# Machine-learning estimates (not simulated directly)

With ML-r²SCAN, we obtain for the NbC/CdSe(0001) metal-semiconductor junction an energy per unit interface area of 0.36 J m-2.
Calculations on the TiNi/H-terminated diamond(100) metal-semiconductor junction with ML-r²SCAN yield an energy per unit interface area of 2.12 J m-2.
With ML-r²SCAN, we obtain for the Cd/BAs(001) metal-semiconductor junction an energy per unit interface area of 0.48 J m-2.
With ML-r²SCAN, we obtain for the NbRh3/InAlAs2(110) metal-semiconductor junction an energy per unit interface area of 0.65 J m-2.
With ML-r²SCAN, we obtain for the VNi3/InAs(100) metal-semiconductor junction an energy per unit interface area of 0.90 J m-2.
Calculations on Nb3Rh on ZnO(10-10) with ML-r²SCAN yield an energy per unit interface area of 0.39 J m-2.
With ML-r²SCAN, we obtain for the V3Sb/Ge(110) metal-semiconductor junction an energy per unit interface area of 0.89 J m-2.
With ML-r²SCAN, we obtain for the TiC/Ga2AsSb(110) metal-semiconductor junction an energy per unit interface area of 0.77 J m-2.
Calculations on the WNi4/4H-SiC(0001) metal-semiconductor junction with ML-r²SCAN yield an energy per unit interface area of 1.29 J m-2.
Calculations on TiRu on CdSe(0001) with ML-r²SCAN yield an energy per unit interface area of 0.69 J m-2.
With ML-r²SCAN, we obtain for the Ti3Au/ZnSe(110) metal-semiconductor junction an energy per unit interface area of 0.24 J m-2.
Calculations on the Hf3Si2/InGaP2(001) metal-semiconductor junction with ML-r²SCAN yield an energy per unit interface area of 0.11 J m-2.
Calculations on the Tl/Ga2AsSb(001) metal-semiconductor junction with ML-r²SCAN yield an energy per unit interface area of 0.54 J m-2.
Calculations on NbRh on InAlP2(110) with ML-r²SCAN yield an energy per unit interface area of 0.25 J m-2.
With ML-r²SCAN, we obtain for the Nb2AlC/GaN(10-10) metal-semiconductor junction an energy per unit interface area of 0.28 J m-2.
With ML-r²SCAN, we obtain for TiAl on GaN(10-10) an energy per unit interface area of -0.27 J m-2.
With ML-r²SCAN, we obtain for the HfSi/ZnO(000-1) metal-semiconductor junction an energy per unit interface area of -2.31 J m-2.
Calculations on the TaC/AlGaSb2(001) metal-semiconductor junction with ML-r²SCAN yield an energy per unit interface area of 1.51 J m-2.
With ML-r²SCAN, we obtain for the ZrRu/Si(111) metal-semiconductor junction, with La segregated at the interface an energy per unit interface area of 0.15 J m-2.
Calculations on the Nb3Ga2/3C-SiC(100) metal-semiconductor junction with ML-r²SCAN yield an energy per unit interface area of 2.24 J m-2.
Calculations on Pd3B on GaN(10-10) with ML-r²SCAN yield an energy per unit interface area of 1.35 J m-2.
With ML-r²SCAN, we obtain for the Ti2Ga/CdS(0001) metal-semiconductor junction an energy per unit interface area of -0.58 J m-2.
With ML-r²SCAN, we obtain for the Y5Si3/GaSb(110) metal-semiconductor junction an energy per unit interface area of -0.56 J m-2.
Calculations on the CaAu5/Si(111) metal-semiconductor junction, with Pd segregated at the interface with ML-r²SCAN yield an energy per unit interface area of -0.11 J m-2.
With ML-r²SCAN, we obtain for the ErS/Si(111) metal-semiconductor junction an energy per unit interface area of 0.55 J m-2.
Calculations on the ZrIr2/Si(110) metal-semiconductor junction with ML-r²SCAN yield an energy per unit interface area of -0.10 J m-2.
With ML-r²SCAN, we obtain for the TiGe2/AlN(000-1) metal-semiconductor junction an energy per unit interface area of 2.03 J m-2.
With ML-r²SCAN, we obtain for YPd3 on GaSb(110) an energy per unit interface area of 0.09 J m-2.
With ML-r²SCAN, we obtain for the ScSb/BAs(001) metal-semiconductor junction an energy per unit interface area of 0.60 J m-2.
With ML-r²SCAN, we obtain for the ZrSi2/GaN(0001) metal-semiconductor junction an energy per unit interface area of 0.62 J m-2.
With ML-r²SCAN, we obtain for the ZrAl3/GaP(100) metal-semiconductor junction an energy per unit interface area of 0.83 J m-2.
With ML-r²SCAN, we obtain for the V2AlC/ZnSe(110) metal-semiconductor junction an energy per unit interface area of 0.53 J m-2.